Compound  Space group  Case  Theory  Remark  Result
(Ti,Ca)Ox-inserted amorphous SiO2/HfO2 (inserted cations: 75% Ti, 25% Ca)  -  -  ML-r2SCAN  a learned potential made the glass; this method failed a lab check; the HfO2 is largely crystalline  threshold shift -0.27 V
Sc3CoC4 on InAlAs2(001)  -  -  ML-r2SCAN with HSE06 band edges  this method failed a lab check  electron barrier 0.3 eV
Na2HfI6  R-3  (2-1-16) surface  ML-r2SCAN+D4  -  surface energy 0.1 J/m²
lanthanum(III) telluride  P-1  Zr substituting for La  ML-r2SCAN with HSE06 band edges  further charges may be stable  transition level above valence band (+1/0) 1.2 eV
TlGa3TeSe3  P3m1  -  ML-r2SCAN  -  electronic permittivity by r2SCAN 7.9
melt-quenched amorphous zirconium lutetium aluminum oxide (Lu/(Zr+Lu+Al) = 0.33, Al/(Zr+Lu+Al) = 0.21)  -  -  ML-r2SCAN  a learned potential made the glass  static dielectric constant 18
V4NbMg2O4F21  P-1  -  ML-r2SCAN+rVV10  -  hole mass 24 m_e
Co in contact with InAlP2 (001)  -  -  ML-r2SCAN  -  interface energy 1.3 J/m²
InxGa1−xP (x = 0.5)–Al0.875Ga0.125As0.1875Sb0.8125 heterointerface, coherently strained to (001)-oriented In0.25Al0.75As  -  -  ML-HSE06 with spin–orbit coupling  this method failed a lab check  electron barrier from the first layer into the second 0.2 eV
Al7Ti35Zr3Te16  P2/m  -  ML-r2SCAN  -  estimated band gap 0.0 eV
a-In-Ba-Ge-Si (37 at.% Ba, 9 at.% Ge and 8 at.% Si, balance In)  -  -  ML-r2SCAN+rVV10  a learned potential made the glass  Young's modulus 32 GPa
melt-quenched amorphous Te-Sb-Ge (45 at.% Sb and 5 at.% Ge, balance Te)  -  -  ML-r2SCAN  a learned potential made the glass  static dielectric constant 42